Ga3BeAlS7 [P63], Al on Be's site by ML-r²SCAN with HSE06 band edges (remark: further charges may be stable) -> transition level above valence band (+1/0) 3.1 eV
orthorhombic ordered Hg₀.₂Zn₀.₈Se₀.₈S₀.₂ [Imm2], Al on the Zn site (Al_Zn) by ML-DFT-HSE06 (remark: further charges may be stable) -> transition level above valence band (+1/0) 1.8 eV
ZnY2Si3O10 [P-1], Y on Zn's site by ML-DD-RSH-CAM (remark: further charges may be stable) -> transition level above valence band (+1/0) 7.3 eV
tetragonal AgAs₂Ga₃Se₂ [P4̄m2], Sr on the Ag site (Sr_Ag) by ML-DFT-HSE06 (remark: further charges may be stable) -> transition level above valence band (+1/0) 1.0 eV